ML-r2SCAN+rVV10 with HSE06 band edges gives the hexagonal Ta3AlC2(0001)/orthorhombic Sb2Se3(100) contact (remark: this method failed a lab check) a φ_Bn of 0.7 eV. ML-r2SCAN+rVV10 with HSE06 band edges predicts that the tetragonal CuAl2(110)/trigonal PtS2(0001) contact (remark: this method failed a lab check) has a φ_Bn of 0.5 eV.